# Learned estimates of DFT results for materials that may not exist

ML-r2SCAN+rVV10 predicts that Rb2AgSb (space group Cmcm) has a maximum phonon gap of 16 cm⁻¹.
ML-r2SCAN shifted to the HSE06 gap predicts that K₄Sn₂(PO₄)F₉ (space group No. 14) has a birefringence at 589 nm of 0.029.
ML-r2SCAN meta-GGA predicts that Y₁₂Mg₃MnAs₄ (space group No. 9) has an interband contribution to ε_2 at 1.25 eV of 23.8.
ML-r2SCAN+U predicts that olivine-type NiPO₄ (T = 300 K) has a lattice thermal conductivity of a polycrystal with 100 nm grains of 5.0 W/m-K.
ML-r2SCAN meta-GGA predicts that HfMnGa6 (space group P4/mmm) has an interband contribution to ε_2 at 3 eV of 22.2.
ML-r2SCAN+rVV10 gives Sn4Se4Br (space group P-3m1) a min. plasma freq. of 1.87 eV.
ML-r2SCAN meta-GGA predicts that Hg₃₂Sb₅As₁₅P₄ (space group No. 42) has a DOS at E_F of 0.108 per eV per atom.
ML-r2SCAN meta-GGA predicts that the (112) surface of La2Co2Rh3B4 (space group P-4m2) has a tensile surface stress τ averaged over in-plane directions of 1.47 N/m.
ML-r2SCAN meta-GGA gives Mg3Au3Zn2 (space group Immm) an interband contribution to ε_2 at 0.5 eV of 88.
ML-r2SCAN+rVV10 predicts that Li₂₁Eu₁₂Sc₁₀Bi₂₄ (space group No. 189) has a DOS spin polarization at E_F of 92 %.
ML-r2SCAN meta-GGA gives BaMg₁₄GaBi₃Sb (space group No. 187) a reflectivity for light of wavelength 633 nm of 61.6 %.
ML-r2SCAN meta-GGA predicts that a (111) slab of Sc₂Ti₂O₇ (space group No. 12) has an energy of filled surface states above the top of the valence band of 0.185 eV.
ML-r2SCAN with spin–orbit coupling predicts that Ca₂Mg₃V₂Bi₂SeO₁₆ (space group No. 215) has a VB spin splitting of 0.05 meV.
ML-r2SCAN meta-GGA predicts that CaCu₂CSi (space group No. 12) has an interband contribution to ε_2 at 5 eV of 6.14.
ML-r2SCAN with spin–orbit coupling gives BaCaTi₃O₈ (space group No. 4) a spin-splitting parameter α of the valence band of 0.0665 eV Å.
ML-r2SCAN+rVV10 shifted to the HSE06 gap predicts that C₁₄H₆Na₂O₁₈Tb₂ (space group No. 2) has a Δn (long-wavelength limit) of 0.220.